Estimated by a model fitted to DFT

ML-predicted r²SCAN+rVV10 run on tetragonal CoGa₃(001)/rock-salt NdTe(100) junction finished: work of separation W_sep = 1.8 J/m^2
ML-predicted r²SCAN+rVV10 run on Fd-3m ZnCr2O4(100) on P4/nmm AgLaOS(001) finished: work of separation W_sep = 1.7 J/m^2
ML-predicted r²SCAN+rVV10 run on orthorhombic IrSi(101)/rock-salt LaBi(100) junction finished: work of separation W_sep = 1.7 J/m^2
ML-predicted r²SCAN+rVV10 run on I4/mmm Sr2TiO4(001) on Cmc21 Sr2Nb2O7(010) finished: work of separation W_sep = 1.1 J/m^2
ML-predicted r²SCAN+rVV10 run on tetragonal FePt(001)/cubic ScAl₃(111) junction finished: work of separation W_sep = 4 J/m^2
ML-predicted r²SCAN+rVV10 run on cubic LaMg(110)/cubic SiC₂N₄(110) junction (remark: this method failed a lab check: work of separation) finished: work of separation W_sep = 1.6 J/m^2
ML-predicted r²SCAN+rVV10 run on I4/mmm In(110) on Fm-3m Co(111) finished: work of separation W_sep = 2.3 J/m^2
ML-predicted r²SCAN+rVV10 run on P63/mmc Tl(0001) on Fm-3m Co(110) finished: work of separation W_sep = 2.1 J/m^2
ML-predicted r²SCAN+rVV10 run on orthorhombic CoB(210)/TiSi₂(010) [Cmcm] junction finished: work of separation W_sep = 4 J/m^2
ML-predicted r²SCAN+rVV10 run on Fd-3m HfW2(111) on Pm-3m LaCd(100) finished: work of separation W_sep = 3.1 J/m^2
ML-predicted r²SCAN+rVV10 run on hexagonal Nb₃Se₄(101̄0)/rhombohedral GaF₃(101̄4) junction (remark: this method failed a lab check: work of separation) finished: work of separation W_sep = 1.2 J/m^2
ML-predicted r²SCAN+rVV10 run on AlB2-type YSi₂(101̄0)/hexagonal Zr(101̄1) junction finished: work of separation W_sep = 3.7 J/m^2
ML-predicted r²SCAN+rVV10 run on Cmcm TaB(001) on I4/mmm Y2BiO2(103) finished: work of separation W_sep = 2 J/m^2
ML-predicted r²SCAN+rVV10 run on bcc Mo(100)/tetragonal CaO₂(001) junction (remark: this method failed a lab check: work of separation) finished: work of separation W_sep = 6.1 J/m^2
ML-predicted r²SCAN+rVV10 run on P6/mmm HfB2(10-11) on Im-3m Ta(111) finished: work of separation W_sep = 4.3 J/m^2
ML-predicted r²SCAN+rVV10 run on bcc Nb(100)/rhombohedral MgTiO₃(011̄2) junction (remark: this method failed a lab check: work of separation) finished: work of separation W_sep = 2.2 J/m^2
ML-predicted r²SCAN+rVV10 run on tetragonal MnAl(001)/trigonal MgBr₂(0001) junction (remark: this method failed a lab check: work of separation) finished: work of separation W_sep = 0.3 J/m^2